CsZnP (0001) surface (P6_3mc) | ML-r2SCAN | ionization potential (IP) 1.21 eV